Estimates from a network trained on simulations for possibly hypothetical materials.

When the (20-3) surface plane of Ag9 Li3 S12 Sb4 in C2, No. 5 is calculated with ML-r²SCAN, the ionization energy is 5.4 eV.
When the junction between Hg0.375Cd0.125Mg0.5Te and CdTe on a (001) In0.375Ga0.625As substrate is calculated with ML-HSE06+SOC (remark: this method failed a lab check), the band offset VBM(first layer) − VBM(second layer) is -0.1 eV.
We ran ML-HSE06 on Zn26FeO27 in F-43m and found that its formation energy from the elements is -1.5 eV/atom.
We ran ML-r²SCAN+rVV10 on amorphous Si0.49Ge0.32B0.19O0.586N0.879 (remark: a learned potential made the glass) and found that its mass density (ρ) is 3.3 g/cm3.
When amorphous Zr23Ge19Si13S45 is calculated with ML-r²SCAN+rVV10 (remark: a learned potential made the glass), the energy of formation from the elements is -0.8 eV/atom.
When In3 Ni2 Ti3 in P-62m, No. 189 is calculated with ML-r²SCAN, the bulk modulus K is 124 GPa.
We ran ML-r²SCAN on Pd3AuZn8 in C2/m and found that its bulk modulus K is 129 GPa.
When Sc5Co4Ni4O18 in I-4m2 is calculated with ML-r²SCAN+U, the predicted E_g is 0.5 eV.
We ran ML-r²SCAN on the interface between Sc5Sn3 and AlAs (001) and found that its γ_int is -0.2 J m-2.
We ran ML-r²SCAN on the (112) surface plane of As2 Ge2 Ir2 La1 Pr1 in Cmcm, No. 63 and found that its work function φ is 4.0 eV.
We ran ML-r²SCAN on InOsP in R32 and found that its ħω_p is 1.9 eV.
We ran ML-r²SCAN+D3 on amorphous Te42Ge14Sb35Se9 (remark: a learned potential made the glass) and found that its form. energy is 0.0 eV/atom.